ML-r²SCAN predicts that Co1 Pt2 (Immm, No. 71) has a plasma energy ħω_p of 6.30 eV.
ML-r²SCAN gives As3 N3 P1 Ti5 (C2/m, No. 12) a plasma energy ħω_p of 3.02 eV.
ML-r²SCAN predicts that B2 Bi3 Te1 (C2/m, No. 12) has a plasma energy ħω_p of 3.58 eV.
ML-r²SCAN gives Ca1 Co1 Y2 (R-3m, No. 166) a plasma energy ħω_p of 2.51 eV.
ML-r²SCAN predicts that Ca2MgAu4Ge3 (P-4m2) has a plasma energy ħω_p of 4.87 eV.
ML-r²SCAN gives La4 Mn2 Pd1 (C2/m, No. 12) a plasma energy ħω_p of 2.09 eV.
ML-r²SCAN gives Nb4 Ni1 Ru5 (P4/mmm, No. 123) a plasma energy ħω_p of 3.77 eV.
ML-r²SCAN gives Sb1 Ta1 Zr1 (Pnma, No. 62) a plasma energy ħω_p of 2.95 eV.
ML-r²SCAN gives Ir2 Mn6 W1 (C2/m, No. 12) a plasma energy ħω_p of 2.61 eV.
ML-r²SCAN gives C1 Ca1 Ni2 Zn1 (P312, No. 149) a plasma energy ħω_p of 2.94 eV.
ML-r²SCAN predicts that Sr2 Zn1 (C2/m, No. 12) has a plasma energy ħω_p of 2.81 eV.
ML-r²SCAN predicts that As1 Hf1 (R3m, No. 160) has a plasma energy ħω_p of 1.84 eV.
ML-r²SCAN gives LaZn8CuPd6Pt2 (Cmmm) a plasma energy ħω_p of 4.67 eV.
ML-r²SCAN gives Al2 Cr5 Ga1 Pt12 (P4/mnc, No. 128) a plasma energy ħω_p of 2.72 eV.
ML-r²SCAN gives B2 Cr2 Ni1 (C2/c, No. 15) a plasma energy ħω_p of 1.82 eV.
ML-r²SCAN predicts that Ag5 Al6 Ir1 Pt2 Zn8 (P-31m, No. 162) has a plasma energy ħω_p of 5.65 eV.
ML-r²SCAN predicts that Ni4 Pd1 Pt1 Ru2 (P-3m1, No. 164) has a plasma energy ħω_p of 4.89 eV.
ML-r²SCAN gives Cr1 Si2 Zr2 (C2/m, No. 12) a plasma energy ħω_p of 1.68 eV.
ML-r²SCAN gives La8 Ni2 Rh1 (C2/m, No. 12) a plasma energy ħω_p of 2.27 eV.
ML-r²SCAN gives Al1 Hf2 Zn3 (F-43m, No. 216) a plasma energy ħω_p of 3.50 eV.
ML-r²SCAN predicts that Mn1 Si1 Ti1 (Pnma, No. 62) has a plasma energy ħω_p of 1.52 eV.
ML-r²SCAN gives TaVNi (Cmcm) a plasma energy ħω_p of 3.32 eV.
ML-r²SCAN gives Ni2Pd2H (P4/mmm) a plasma energy ħω_p of 5.40 eV.
ML-r²SCAN gives Au1 Sb1 Zn1 (F-43m, No. 216) a plasma energy ħω_p of 5.33 eV.